Estimated by a model fitted to DFT

formula; symmetry; system; functional; remark; result
monoclinic HfO2; P21/c; complex of Sn at a site normally held by Hf and one C atom in an interstitial position at nearest-neighbour separation; ML-predicted HSE06; -; stabilization energy of the pair in Sn_Hf(0) + C_i(+1) → Sn_Hf–C_i(+1) 0.34 eV
rock-salt MgO; -; one Ge atom in place of a host Mg atom immediately neighbouring the Cu interstitial; ML-predicted HSE06; shallow levels aren't counted; thermodynamic charge transition level (+1/-1) from the valence band 5.38 eV